These calculated values have been blurred a little, so none is exact

[approximate HSE06] wurtzite GaN (P63mc), F-on-N substitution and the Ga monovacancy on neighbouring sites: ε(0/-1) referenced to the valence band edge = 1.24 eV
[approximate HSE06] diamond cubic Si (Fd-3m), carbon replacing a silicon atom paired with an extra, interstitial hydrogen atom: +1/0 ionization level above the VBM = 0.3 eV
[approximate HSE06] monoclinic HfO2, single N interstitial paired with an interstitial N atom at nearest-neighbour distance: thermodynamic -1/-2 level above the valence band = 3.06 eV
[approximate HSE06] m-ZrO2, La substituting for Zr (remark: the host may rearrange around La_Zr(+1)): transition level above valence band (+1/0) = -0.21 eV
[approximate HSE06] HfZrO4 (Pc), N_O-Sr_Hf complex, an ordered alloy: ε(+2/+1) referenced to the valence band edge = 1.75 eV
[approximate HSE06] zinc-blende GaSb, complex of a Ga atom occupying a Sb site and a Zn_Ga substitution: thermodynamic -1/-2 level above the valence band = 0.7 eV
[approximate HSE06] θ-Al2O3, Mg-on-Al substitution and an empty Al lattice site side by side (remark: Mg_Al–v_Al(+2) can rearrange into a lower defect; the host may rearrange around Mg_Al–v_Al(+2); the host may rearrange around Mg_Al–v_Al(+1); Mg_Al–v_Al can rearrange into a lower defect): location of ε(+2/+1) above the valence band edge = 0.25 eV
[approximate HSE06] wurtzite AlN, O atom occupying a N site beside substitutional C on the N sublattice: thermodynamic charge transition level (+1/0) from the valence band = 1.4 eV
[approximate HSE06] bixbyite In2O3, nearest-neighbor pair of interstitial hydrogen and tungsten replacing an indium atom: thermodynamic charge transition level (+4/+3) from the valence band = 2.11 eV
[approximate HSE06] 4H-SiC (P63mc), P atom occupying a Si site paired with an extra, interstitial C atom: E(+1/0) − E_VBM = 1.58 eV
[approximate HSE06] zircon-type ZrSiO4, vacant O site next to a V_O vacancy: position of the -2/-3 level above the VBM = 6.03 eV
[approximate HSE06] β-Ga2O3, first-neighbour pair formed by the Si-on-Ga substitution and a vacant Ga site (remark: the host may rearrange around Si_Ga–v_Ga(+1); Si_Ga–v_Ga can rearrange into a lower defect): thermodynamic +1/-2 level above the valence band = 0.94 eV